crystal & functional & remark & Young's modulus E [GPa] \\
\hline
amorphous zirconium aluminum oxynitride (Al/(Zr+Al) = 0.1, N/(N+O) = 0.33) & ML-r2SCAN+rVV10 & a learned potential made the glass & 150 \\
amorphous Nb0.72Ga0.2Si0.08O2.26 & ML-r2SCAN+rVV10 & a learned potential made the glass & 66 \\
amorphous carbon-hydrogen (48 at.% C and 52 at.% H, mass density 2.168 g cm⁻³) & ML-r2SCAN+rVV10 & a learned potential made the glass & 246 \\
amorphous Sb0.37Ge0.32Te0.31 & ML-r2SCAN+rVV10 & a learned potential made the glass & 31.3 \\
amorphous As44Te39S17 & ML-r2SCAN+rVV10 & a learned potential made the glass & 18.9 \\
amorphous Ti0.74B0.19C0.07 (mass density 2.503 g cm⁻³) & ML-r2SCAN+rVV10 & a learned potential made the glass & 161 \\
amorphous Hf0.57Mg0.27La0.16O1.65 & ML-r2SCAN+rVV10 & a learned potential made the glass & 127 \\
amorphous W0.49Zr0.27Ni0.24 & ML-r2SCAN & a learned potential made the glass; the modulus is about 15% above a fully relaxed glass's & 135 \\
amorphous Te0.84Zr0.11Se0.05 & ML-r2SCAN+rVV10 & a learned potential made the glass & 20.6 \\
amorphous Hf0.66Se0.34 & ML-r2SCAN+rVV10 & a learned potential made the glass & 96 \\
amorphous Ir0.74H0.26 (mass density 2.066 g cm⁻³) & ML-r2SCAN+rVV10 & a learned potential made the glass & 157 \\
amorphous Hf61Ni39 oxide & ML-r2SCAN+rVV10 & a learned potential made the glass & 138 \\
amorphous Sb29Sc9In50Te12 & ML-r2SCAN+rVV10 & a learned potential made the glass & 40.2 \\
amorphous silicon aluminum boron oxynitride (Al/(Si+Al+B) = 0.26, B/(Si+Al+B) = 0.25, N/(N+O) = 0.18) & ML-r2SCAN+rVV10 & a learned potential made the glass & 89 \\
amorphous W0.58Zr0.42O2.58 & ML-r2SCAN+rVV10 & a learned potential made the glass & 56 \\
amorphous Al0.54Hf0.42Lu0.04O1.71 & ML-r2SCAN+rVV10 & a learned potential made the glass & 153 \\